# Approximate values from a learned model for known or invented materials

Compound; Theory; Remark; Predicted Tauc gap [eV]
glassy Ge7Sb65Te28; ML-r2SCAN with HSE06's shift; "a learned potential made the glass; this method failed a lab check"; 0.27
glassy 59.5SiO2-37.9TiO2-2.6La2O3 (mol%); ML-r2SCAN with HSE06's shift; "a learned potential made the glass; this method failed a lab check"; 4.62
glassy Sb20Ge16Te39S25; ML-r2SCAN with HSE06's shift; "a learned potential made the glass; this method failed a lab check"; 0.90
glassy 50.3ZrO2-17La2O3-32.7HfO2 (mol%); ML-r2SCAN with HSE06's shift; "a learned potential made the glass; this method failed a lab check"; 5.26
glassy Si0.83Zr0.17O0.724N0.85; ML-r2SCAN with HSE06's shift; "a learned potential made the glass; this method failed a lab check"; 3.73
glassy B0.51Si0.49O0.819N0.618; ML-r2SCAN with HSE06's shift; "a learned potential made the glass; this method failed a lab check"; 5.10
glassy Ge9Si3Te60Se28; ML-r2SCAN with HSE06's shift; "a learned potential made the glass; this method failed a lab check"; 0.74
amorphous Ge47S20Sn27Si6; ML-r2SCAN with HSE06's shift; "a learned potential made the glass; this method failed a lab check"; 0.34
glassy 48TiO2-41HfO2-11WO3 (mol%); ML-r2SCAN with HSE06's shift; "a learned potential made the glass; this method failed a lab check"; 4.06
glassy P27Ge23S32Se18; ML-r2SCAN with HSE06's shift; "a learned potential made the glass; this method failed a lab check"; 1.65
glassy 47.8ZrO2-43.5TeO2-4.9Li2O-3.8La2O3 (mol%); ML-r2SCAN with HSE06's shift; "a learned potential made the glass; this method failed a lab check"; 3.96
glassy 30.7Y2O3-52.3TiO2-17SiO2 (mol%); ML-r2SCAN with HSE06's shift; "a learned potential made the glass; this method failed a lab check"; 4.45
amorphous Zr49Ti25Al17Sn9 oxide; ML-r2SCAN with HSE06's shift; "a learned potential made the glass; this method failed a lab check"; 4.33
glassy 24.2Ta2O5-36HfO2-29.8ZrO2-9.9GeO2 (mol%); ML-r2SCAN with HSE06's shift; "a learned potential made the glass; this method failed a lab check"; 4.88
amorphous Si73Sr20Y7 oxide; ML-r2SCAN with HSE06's shift; "a learned potential made the glass; this method failed a lab check"; 6.54
glassy Si0.95Al0.05O1.511N0.309; ML-r2SCAN with HSE06's shift; "a learned potential made the glass; this method failed a lab check"; 6.04
amorphous Hf36Sc28Al18Zr18 oxide; ML-r2SCAN with HSE06's shift; "a learned potential made the glass; this method failed a lab check"; 5.40
glassy Y25La36Sb17Te22; ML-r2SCAN with HSE06's shift; "a learned potential made the glass; this method failed a lab check"; 2.25
glassy Sb36Ge15Te49; ML-r2SCAN with HSE06's shift; "a learned potential made the glass; this method failed a lab check"; 0.49
glassy 79HfO2-21ZnO (mol%); ML-r2SCAN with HSE06's shift; "a learned potential made the glass; this method failed a lab check"; 5.21
glassy 73.4SiO2-22.2Al2O3-4.4B2O3 (mol%); ML-r2SCAN with HSE06's shift; "a learned potential made the glass; this method failed a lab check"; 6.62
amorphous Si38Co37Ca25 oxynitride with 50% N; ML-r2SCAN with HSE06's shift; "a learned potential made the glass; this method failed a lab check"; 3.49
glassy Ga22Sb13Se36S29; ML-r2SCAN with HSE06's shift; "a learned potential made the glass; this method failed a lab check"; 1.64
glassy 69.4Al2O3-15.7B2O3-14.8CaO (mol%); ML-r2SCAN with HSE06's shift; "a learned potential made the glass; this method failed a lab check"; 5.91
amorphous Ni68Ti20W12 oxide; ML-r2SCAN with HSE06's shift; "a learned potential made the glass; this method failed a lab check"; 3.90
glassy Al11Hf4S43Te42; ML-r2SCAN with HSE06's shift; "a learned potential made the glass; this method failed a lab check"; 0.73
glassy Si0.92Ba0.08O1.42N0.333; ML-r2SCAN with HSE06's shift; "a learned potential made the glass; this method failed a lab check"; 5.66
glassy 49.7HfO2-37.3TiO2-13Al2O3 (mol%); ML-r2SCAN with HSE06's shift; "a learned potential made the glass; this method failed a lab check"; 4.28
amorphous Ta56Zr17Al15Ga12 oxide; ML-r2SCAN with HSE06's shift; "a learned potential made the glass; this method failed a lab check"; 4.82
glassy 63SiO2-26Y2O3-11B2O3 (mol%); ML-r2SCAN with HSE06's shift; "a learned potential made the glass; this method failed a lab check"; 6.46
glassy Zr0.37Al0.29Bi0.28Mg0.06O1.045N0.406; ML-r2SCAN with HSE06's shift; "a learned potential made the glass; this method failed a lab check"; 3.15
glassy 37.9Ta2O5-23.4Al2O3-38.7PbO (mol%); ML-r2SCAN with HSE06's shift; "a learned potential made the glass; this method failed a lab check"; 4.39